Values estimated by a neural network for possibly hypothetical materials (not calculations)

Calculations on tetragonal Ba₄GeTe₅ [I4, #79] (absolute temperature 300 K) with ML-r2SCAN+rVV10 yield a median τ_ph (heat carriers) of 5.7 ps. Calculations on trigonal ZnRe₂O₈ [P3̄m1, #164] (absolute temperature 300 K) with ML-r2SCAN yield a median τ_ph (heat carriers) of 4.9 ps. With ML-r2SCAN, we obtain for monoclinic BaNd₂Si₂O₈ [C2/c, #15] (absolute temperature 300 K) a median τ_ph (heat carriers) of 7.6 ps. With ML-r2SCAN, we obtain for monoclinic RbScW₂O₈ [C2/c, #15] (absolute temperature 300 K) a median τ_ph (heat carriers) of 7.2 ps. With ML-r2SCAN+rVV10, we obtain for trigonal K₂ZrAs₂S₆ [P3̄, #147] (absolute temperature 300 K) a median τ_ph (heat carriers) of 4.3 ps. With ML-r2SCAN, we obtain for tetragonal Sr₃Tc₂O₇ [I4/mmm, #139] (absolute temperature 300 K) a median τ_ph (heat carriers) of 4.9 ps. Calculations on Na2PdF4 [P4/ncc] (at 300 K) with ML-r2SCAN yield a median τ_ph (heat carriers) of 7.8 ps. With ML-r2SCAN+rVV10, we obtain for tetragonal Cs₂Rb₄MnSe₄ [I4₁22, #98] (absolute temperature 300 K) a median τ_ph (heat carriers) of 8.4 ps.